Estimates, from a fitted model

For each compound: ML-estimated bandgap [eV]; ML-estimated Debye temperature [K]
Cu0.06Hg0.94S: 1.51 146
Cd2ZnTe3: 1.75 178
Ge0.95Sn0.06Se: 1.11 216
LiPSeO2: 3.89 278
Gd2VCoNi2S10: 0.66 305
Li3ErO3: 6.22 564
P2/c MgZrP2O8: 5.94 595
Ba0.08Pr0.66Ca3.27Bi3: 0.29 191
In5S6: 0.80 223
Cu1.65Ag0.35ZnSnS4: 1.48 294
Zn0.29Mn0.71Ga2Se4: 2.47 236
Na6Fe2O5: 1.69 381
In2Os: 0.13 289
RbTlZn3CdSe6: 1.83 193
La3LiGeSe7: 2.10 236
Na0.95K0.05Br: 6.95 216
Al0.05Ga0.95As: 1.48 343
Ba3Er2(PSe4)4: 2.17 185
K2Cd3Sn2Sb4: 0.21 162
LuVTe2Se8: 0.86 168
Ag2In2SiS6: 2.41 222
Cs4SnCl6: 4.10 126
Al0.92In0.08N: 5.14 844
Ga1.99Ag0.01Se2.99: 2.17 240
Rb3Ta2PSe11: 1.63 144
Cs3GdCl6: 5.78 148
Bi1.96Sb0.04Te1.8199S1.1192I0.02: 0.32 168
Ho2ZnPbN4: 1.39 351
Sr4ZrP4: 1.31 290
Ga1.6Cu0.5S2.5: 2.46 330
BaMgSiS4: 4.20 275
Cd0.2Ga0.8Sb0.6Te0.4: 0.93 224